# A fitted model's guesses for materials that may not exist (not calculations)

## amorphous Sb24Si5Se38Te33
ML-r2SCAN+D3 results
remark: a learned potential made the glass
energy of formation (E_form): -0.10 eV atom⁻¹

## La2(N3)NF2 (C2/m), (111) surface, from the bulk band edges
ML-HSE06 results
VBM depth below vacuum: 4.89 eV

## Nb2V3Si (R-3m)
ML-r2SCAN results
ΔEf: -0.34 eV atom⁻¹

## junction between AlAsSb (Sb fraction 0.125) and InGaP (In fraction 0.5625), coherently strained to (001)-oriented Si0.5Ge0.5
ML-HSE06 + spin-orbit coupling results
remark: this method failed a lab check
conduction band lineup (In0.5625Ga0.4375P measured from AlAs0.875Sb0.125): 0.12 eV

## Si20.6Al10.1Ca8.2O54.4N6.7 glass
ML-r2SCAN+rVV10 results
remark: a learned potential made the glass
formation energy relative to the pure elements: -2.91 eV atom⁻¹

## CaB2Te4 (Cccm, no. 66)
ML-HSE06 results
ion-clamped dielectric constant: 7.88

## CaK2As2O7 (P2_1/c, no. 14)
ML-B3LYP results
static dielectric constant κ: 7.6

## crystalline CrN on amorphous ZrO2
ML-r2SCAN results
remark: a learned potential made the glass
unrelaxed Wad: 2.17 J/m2